ML-r2SCAN on a learned potential's paths gives Ga hopping between interstitial positions in Ga₃W₂Zr₃ (P3m1) (path: the easiest) a migration barrier of 0.70 eV.
ML-r2SCAN with HSE06 band edges predicts that CaSn₃ on Ge(110) (remark: this method failed a lab check) has an electron barrier of 0.65 eV.
ML-r2SCAN meta-GGA predicts that Ga₂MgSe₂S₂ (R3̄m) has an estimated band gap of 1.94 eV.
ML-r2SCAN+U gives CdScF5 (C2/m) a hole mass of 3.9 m_e.
ML-r2SCAN meta-GGA predicts that the Ir_Os–Os_Ir double antisite in RuOs₂₁Ir₂O₄₈ (Immm) (charge: 0) has an energy to exchange two nearby atoms of -0.20 eV.
ML-r2SCAN meta-GGA gives a neutral Cu vacancy in AgCuHgSiSe4 (P21) (Cu-rich) a defect formation energy of 0.36 eV.
ML-r2SCAN meta-GGA gives ZrRb₃F₇ (Cm) a mean electron mass of 0.66 m_e.
ML-r2SCAN meta-GGA gives VCr3Ga2C2 (P3m1) an estimated band gap of 0.00 eV.
ML-r2SCAN+rVV10 gives amorphous Ge37Ag26Te37 (remark: a learned potential made the glass) a density of 6.47 g/cm³.
ML-r2SCAN+rVV10 predicts that amorphous Ti52N48 oxide (remark: a learned potential made the glass) has a density of 3.67 g/cm³.
ML-r2SCAN with HSE06 band edges gives Pt₂Ga₃ on Si(111) (remark: this method failed a lab check) an electron barrier of 0.72 eV.
ML-r2SCAN meta-GGA gives a SbNi gate on a-Al₂O₃ (remark: a learned potential made the glass; this method failed a lab check) an effective work function of 4.76 eV.